Estimates, from a fitted model

# ML-estimated Vickers hardness H_V [gigapascals]; ML-estimated formation enthalpy [eV per atom]; ML-estimated Debye temperature [kelvin]; ML-estimated thermal conductivity λ [W/(m K)]; ML-estimated average atomic volume [Å³ per atom]
Ba₀.₈₆Sr₀.₁₄Ge₂ = 2.92 -0.59 240 3.28 28.2
NaH2VO4 (space group I-42d) = 2.32 -1.85 390 2.08 11.29
Ti₀.₉₅Ge₀.₀₅O₂ = 8.3 -3.21 700 5.4 10.84
Zr₃SiC₂ = 5.5 -1.01 600 27.8 14.82
Cl₃N = 0.53 0.09 160 1.58 25.0
Ni₁₀CuGe₉ = 6.1 -0.29 380 23.7 13.08
Cu₂Ge = 4.33 -0.03 320 58 13.33
BiV = 2.13 -0.03 200 7.2 21.4
Eu₃Ge₂As₄ = 3.97 -0.94 230 1.92 25.7
Sb₂BiAg = 1.16 0.01 150 9.9 27.9
YbGe₆ = 3.57 -0.23 280 13.5 20.1
cubic Ce₀.₉La₀.₁O₁.₉₃₅ (space group No. 225) = 8.7 -3.80 450 8.0 13.58
Hf₆N₅ = 16.9 -1.78 440 18.7 12.52
Pt₀.₆Rh₀.₄ = 0.94 0.00 330 85 14.51
Tl₂SnP₂S₆ = 0.74 -0.42 170 0.61 25.1
Cr₂.₉Mn₀.₁N₁.₉₅ = 15.1 -0.52 660 10.8 9.46